Surrogate-model predictions

monoclinic ZrO2 (space group P21/c), silicon at an oxygen site next to a Sn_Zr substitution / ML-estimated HSE06 (remark: shallow levels aren't counted) / transition level above valence band (+4/+2) 2.68 eV
cubic BN, Na substituting for B beside a C_N substitution / ML-predicted HSE06 (remark: shallow levels aren't counted) / +3/+2 level relative to the VBM 0.25 eV
α-Al2O3, Ga_Al-Li_i pair / surrogate HSE06 (remark: shallow levels aren't counted) / +1/-1 charge-state transition energy above the VBM 6.64 eV
monoclinic HfO2, nearest-neighbor pair of a potassium atom occupying a hafnium site and an Al_Hf substitution / surrogate HSE06 (remark: shallow levels aren't counted) / transition level for -2/-3 relative to the VBM 2.47 eV
diamond cubic Si (space group Fd-3m), Ti on Si's site next to interstitial H / ML-predicted HSE06 (remark: shallow levels aren't counted) / energy of the +1/-1 transition above the valence band top 0.72 eV
4H-SiC, arsenic in place of one silicon atom paired with sulfur at a carbon site / surrogate HSE06 (remark: shallow levels aren't counted) / ε(+2/+1) above the valence band maximum 1.52 eV
alpha-quartz SiO2 (space group P3221), Be_Si-Na_Si complex / estimated HSE06 (remark: shallow levels aren't counted) / transition level for -2/-3 relative to the VBM 4.48 eV
wurtzite ZnO, copper in place of one zinc atom next to tantalum at a zinc site / ML-estimated HSE06 (remark: shallow levels aren't counted) / location of ε(+3/+2) above the valence band edge 1.36 eV
β-Ga2O3, Ga atom at an interstitial site beside a Mo atom occupying a Ga site / ML-HSE06 (remark: shallow levels aren't counted) / +4/+3 level, VBM-referenced 1.75 eV
2H-WSe2 (space group P63/mmc), N_Se-P_Se pair / ML-estimated HSE06 (remark: shallow levels aren't counted) / -1/-2 level, VBM-referenced 0.61 eV
wurtzite AlN, Nb on the Al sublattice with the Mg_Al substitutional defect as its nearest neighbour / ML-HSE06 (remark: shallow levels aren't counted) / thermodynamic 0/-1 level above the valence band 4.41 eV
zinc-blende InP (space group F-43m), Nb on In's site next to interstitial H / ML-estimated HSE06 (remark: shallow levels aren't counted) / location of ε(+1/0) above the valence band edge 1.34 eV
Hf0.5Zr0.5O2 in hafnia's polar orthorhombic form, with Hf and Zr in alternate (001) planes, W at a site normally held by Hf as a nearest neighbour of Ca substituting for Zr / ML-HSE06 (remark: shallow levels aren't counted) / ε(-1/-2) − E_V 3.87 eV
wurtzite GaN, Se_N-Cl_i pair / ML-estimated HSE06 (remark: shallow levels aren't counted) / position of the +2/+1 level above the VBM 1.85 eV
hexagonal La2O3, complex of Nb on the La sublattice and substitutional Re on the La site at nearest-neighbour separation / ML-HSE06 (remark: shallow levels aren't counted) / energy of the +4/+3 transition above the valence band top 3.02 eV
β-Si3N4 (space group P63/m), S at a N site next to an extra, interstitial Be atom / ML-predicted HSE06 (remark: shallow levels aren't counted) / +1/-1 ionization level above the VBM 4.15 eV